ML estimates for materials that may not exist (not first-principles results):

intermetallic TiMnRhAu (Pm, No. 6) / ML-DFT-r2SCAN / interband imaginary permittivity ε″ at 0.5 eV: 42
intermetallic Ca2Mg2Ag (Immm, No. 71) / ML-DFT-r2SCAN / volume-normalised absorption cross-section of a small spherical particle in water over 700–1350 nm: 3.2 μm²/μm³